- ScH₂ deposited on CdS (000-1): ML-r2SCAN interface energy per unit area -1.48 J/m²